Machine-learning estimates, not calculations

{"formula": "wurtzite AlN", "sg": "P63mc", "case": "Cr interstitial next to interstitial Ni", "xc": "ML-estimated HSE06", "fixed-charge binding energy (q = +2) [eV]": 0.1}
{"formula": "sinoite (Si2N2O)", "case": "Sb on the Si sublattice adjacent to the Ni_i defect", "xc": "surrogate HSE06", "binding energy (positive if they attract) (Fermi level at mid-gap) [eV]": 0.59}
{"formula": "polar orthorhombic HfO2", "sg": "Pca21", "case": "complex of Te on the O sublattice and a vacant Hf site at nearest-neighbour separation", "xc": "ML-HSE06", "binding energy in the neutral charge state [eV]": 6.37}
{"formula": "bixbyite Sc2O3", "case": "Cd occupying one Sc site and the Ta_Sc substitutional defect on neighbouring sites", "xc": "ML-predicted HSE06", "binding energy (positive if they attract) (between neutral defects) [eV]": 4.15}
{"formula": "monoclinic ZrO2", "case": "nearest-neighbor pair of an extra, interstitial F atom and Li on the Zr site", "xc": "ML-predicted HSE06", "remark": "shallow levels aren't counted", "transition level below conduction band (-2/-4) [eV]": 2.77}
{"formula": "diamond", "case": "Cd substituting for C and O at a site normally held by C side by side", "xc": "estimated HSE06", "Fermi-level-dependent binding energy at the conduction band's bottom [eV]": 3.17}
{"formula": "zircon (ZrSiO4)", "case": "iodine in place of one oxygen atom next to phosphorus on the silicon site", "xc": "surrogate HSE06", "remark": "shallow levels aren't counted", "charge transition level (+2/0) below the conduction band minimum [eV]": 1.92}
{"formula": "α-quartz SiO2", "case": "one Li atom in an interstitial position immediately neighbouring one C atom in place of a host Si atom", "xc": "ML-predicted HSE06", "remark": "shallow levels aren't counted", "-1/-2 charge-state transition energy above the VBM [eV]": 7.55}
{"formula": "cubic BN", "case": "nearest-neighbor pair of In replacing a B atom and substitutional C on the B sublattice", "xc": "ML-estimated HSE06", "remark": "shallow levels aren't counted", "transition level above valence band (+1/-1) [eV]": 4.83}
{"formula": "wurtzite GaN", "case": "Ge on Ga's site next to Ni on Ga's site", "xc": "ML-HSE06", "remark": "shallow levels aren't counted", "CBM-referenced depth of ε(+1/0) [eV]": 2.7}
{"formula": "cubic Y2O3", "sg": "Ia-3", "case": "nearest-neighbour configuration of one B atom in place of a host Y atom and B at a site normally held by Y", "xc": "ML-HSE06", "binding energy for E_F pinned at the conduction band's bottom [eV]": 0.83}
{"formula": "α-Al2O3", "case": "Be on Al's site next to N on O's site", "xc": "ML-HSE06", "remark": "shallow levels aren't counted", "thermodynamic charge transition level (0/-1) from the valence band [eV]": 2.22}
{"formula": "ceria (CeO2)", "case": "interstitial Cu paired with a Cu atom at an interstitial site", "xc": "ML-predicted HSE06", "remark": "shallow levels aren't counted", "+4/+3 thermodynamic level (from VBM) [eV]": 1.5}
{"formula": "germanium", "case": "Al on Ge's site next to In on Ge's site", "xc": "ML-estimated HSE06", "binding energy associated with Al_Ge(-1) + In_Ge(-1) + 2 h⁺ → Al_Ge–In_Ge(0) [eV]": -0.12}
{"formula": "rhombohedral LaAlO3", "sg": "R-3c", "case": "Co at an interstitial site and Sb at a site normally held by Al side by side", "xc": "surrogate HSE06", "remark": "shallow levels aren't counted", "thermodynamic 0/-1 level above the valence band [eV]": 4.96}
{"formula": "SiGe, ordered as zinc blende (the real alloy is random)", "case": "N_i interstitial beside substitutional arsenic on the silicon sublattice", "xc": "surrogate HSE06", "binding energy (positive if they attract) (between neutral defects) [eV]": 1.1}